# Output of a DFT surrogate for possibly hypothetical materials

[ML-r2SCAN+rVV10] hexagonal tantalum diboride (10-12) on an orthorhombic AlO2H (100) substrate (remark: this method failed a lab check): interface separation energy = 1.0 J/m2
[ML-HSE06 + spin-orbit coupling] InxGa1−xP (x = 0.4375)/In0.375Al0.625As0.5P0.5 heterojunction on Ge(110) (remark: this method failed a lab check): valence band lineup (In0.4375Ga0.5625P measured from In0.375Al0.625As0.5P0.5) = 0.0 eV
[ML-r2SCAN0] C4H6O2S4 (space group P-1, No. 2): static ε_r = 4.0
[ML-DFT (r2SCAN)] Al2AgLiS4 (space group I-4, No. 82): electronic contribution to the dielectric constant from r2SCAN = 4.6